Machine-learning estimates for possibly hypothetical materials (not simulated directly).

## cubic TaN(100) deposited on tetragonal BaWO4(001)
ML-r2SCAN+rVV10 with HSE06 band edges results
remark: this method failed a lab check
electron injection barrier: 0.9 eV

## cubic PtAl(100) deposited on hexagonal AlN(10-10)
ML-r2SCAN+rVV10 with HSE06 band edges results
remark: this method failed a lab check
electron injection barrier: 3.0 eV